Neural-network predictions for real and hypothetical materials.

With ML-r²SCAN, we obtain for MoTi7 (space group C2/m, no. 12) a density of states at the Fermi level with spin-orbit coupling of 1.15 per eV per atom.

Calculations on SbAsO5 (space group P212121, no. 19) with ML-r2SCAN+U yield a longitudinal speed of sound of 5.44 km s⁻¹.